Machine-learning estimates, not calculations

When a cubic Rb2SnCl6 (110)/olivine-type Ca2GeO4 (100) stack is calculated with surrogate r²SCAN+rVV10, the work of interfacial separation is 0.48 J/m2. When a trigonal HfS2 (0001)/trigonal CaMg2Sb2 (0001) stack is calculated with surrogate r²SCAN+rVV10, the work of interfacial separation is 0.52 J/m2. When a bcc Na (100)/tetragonal LaOCl (001) stack is calculated with surrogate r²SCAN+rVV10 (remark: this method failed a lab check: work of separation), the work of interfacial separation is 0.26 J/m2. When Im-3m Na(110) on P-31m Ta2N(0001) is calculated with surrogate r²SCAN+rVV10, the work of interfacial separation is 1.66 J/m2. We ran surrogate r²SCAN+rVV10 on an orthorhombic V6Si5 (010)/SiO2 (110) (I-42d) stack (remark: this method failed a lab check: work of separation) and found that its work of interfacial separation is 1.83 J/m2. When a L21 Co2MnAl (100)/hexagonal Ru (10-10) stack is calculated with surrogate r²SCAN+rVV10, the work of interfacial separation is 5.22 J/m2. When a tetragonal Hf3Si2 (100)/tetragonal Ti5Si4 (101) stack is calculated with surrogate r²SCAN+rVV10, the work of interfacial separation is 3.79 J/m2. We ran surrogate r²SCAN+rVV10 on a NaCl-type ThGe (100)/hexagonal Mg (0001) stack and found that its work of interfacial separation is 1.36 J/m2. When a hexagonal Mg (10-11)/oP10-CrB4 (001) stack is calculated with surrogate r²SCAN+rVV10, the work of interfacial separation is 2.39 J/m2. When a cubic Sc3InN (110)/cubic PdCu3 (100) stack is calculated with surrogate r²SCAN+rVV10, the work of interfacial separation is 2.82 J/m2. We ran surrogate r²SCAN+rVV10 on P-62m CaP(10-10) on Pnma MoO3(100) and found that its work of interfacial separation is 1.58 J/m2. When a body-centered tetragonal In (101)/P-AuBr (001) stack is calculated with surrogate r²SCAN+rVV10 (remark: this method failed a lab check: work of separation), the work of interfacial separation is 0.3 J/m2. When the Nb (110)–ReB2 (10−10) (rhenium diboride type) interface is calculated with surrogate r²SCAN+rVV10 (remark: this method has passed no lab check, and failed one on pairs that react), the work of separation (WoS) is 5.44 J/m2. When a fcc Pt (100)/tetragonal MnGa (001) stack is calculated with surrogate r²SCAN+rVV10, the work of interfacial separation is 6.32 J/m2. We ran surrogate r²SCAN+rVV10 on a fcc Cu (110)/cubic ZrB12 (111) stack and found that its work of interfacial separation is 3.86 J/m2. We ran surrogate r²SCAN+rVV10 on a cubic ScSe (100)/cubic FeNi3 (100) stack and found that its work of interfacial separation is 2.53 J/m2. When an orthorhombic RuB2 (001)/tetragonal BaWO4 (001) stack is calculated with surrogate r²SCAN+rVV10 (remark: this method failed a lab check: work of separation), the work of interfacial separation is 0.93 J/m2. We ran surrogate r²SCAN+rVV10 on a monoclinic MoO2 (10-1)/CsCl-type SmRh (110) stack and found that its work of interfacial separation is 2.64 J/m2. We ran surrogate r²SCAN+rVV10 on P-6m2 MoC(10-10) on R-3m B(11-20) (remark: this method failed a lab check: work of separation) and found that its work of interfacial separation is 3.85 J/m2. When a trigonal TiTe2 (0001)/tetragonal WSi2 (001) stack is calculated with surrogate r²SCAN+rVV10, the work of interfacial separation is 0.86 J/m2. When a tetragonal Nb5Si3 (101)/cubic Rb2Se (111) stack is calculated with surrogate r²SCAN+rVV10 (remark: this method failed a lab check: work of separation), the work of interfacial separation is 0.82 J/m2. We ran surrogate r²SCAN+rVV10 on an orthorhombic PbZrO3 (001)/orthorhombic Sr3Sn2O7 (100) stack and found that its work of interfacial separation is 2.77 J/m2. When F-43m CdS(110) on Pm-3m CsPbCl3(100) is calculated with surrogate r²SCAN+rVV10, the work of interfacial separation is 0.52 J/m2. When the Be (0001)–MoN (0001) (δ-MoN type) interface is calculated with surrogate r²SCAN+rVV10 (remark: this method has passed no lab check, and failed one on pairs that react), the work of separation (WoS) is 3.68 J/m2. When a B2 YAg (111)/orthorhombic CuTe (001) stack is calculated with surrogate r²SCAN+rVV10, the work of interfacial separation is 1.53 J/m2. We ran surrogate r²SCAN+rVV10 on a face-centered cubic Ni (110)/tetragonal Ba3SiO5 (001) stack (remark: this method failed a lab check: work of separation) and found that its work of interfacial separation is 1.39 J/m2. When a CsCl-type NdZn (110)/γ-Sr2GeSe4 (100) stack is calculated with surrogate r²SCAN+rVV10 (remark: this method failed a lab check: work of separation), the work of interfacial separation is 1.36 J/m2. We ran surrogate r²SCAN+rVV10 on a fluorite-type PrH2 (111)/rhombohedral Bi2Te2Se (0001) stack (remark: this method failed a lab check: work of separation) and found that its work of interfacial separation is 0.66 J/m2. When a cubic Laves phase YNi2 (110)/cubic NiMnSb (111) stack is calculated with surrogate r²SCAN+rVV10, the work of interfacial separation is 3.55 J/m2. When a tetragonal TiAl3 (101)/cubic TaC (100) stack is calculated with surrogate r²SCAN+rVV10, the work of interfacial separation is 2.31 J/m2. When Os(0001) on MgCO3(10−14) (calcite structure) is calculated with surrogate r²SCAN+rVV10 (remark: this method failed a lab check: a work of adhesion's change between two substrates), the work of separation (WoS) is 0.65 J/m2. We ran surrogate r²SCAN+rVV10 on a TiSi2 (010) (Cmcm)/hexagonal TiB2 (10-12) stack and found that its work of interfacial separation is 3.57 J/m2.